{"compound": "β-Al₀.₇₅In₀.₂₅GaO₃–β-(Al₀.₇₅Ga₀.₂₅)₂O₃ heterointerface, coherently strained to (001)-oriented β-Ga₂O₃", "method": "an ML model of a dielectric-dependent hybrid + SOC", "remark": "this method failed a lab check", "conduction band offset Ec(β-Al₁.₅Ga₀.₅O₃) − Ec(β-Al₀.₇₅In₀.₂₅GaO₃) [eV]": 0.82}
{"compound": "NaSbO₃–KTaO₃ heterointerface, coherently strained to (001)-oriented AgNbO₃", "method": "an ML model of a dielectric-dependent hybrid + SOC", "remark": "this method failed a lab check", "conduction band offset Ec(KTaO₃) − Ec(NaSbO₃) [eV]": 1.09}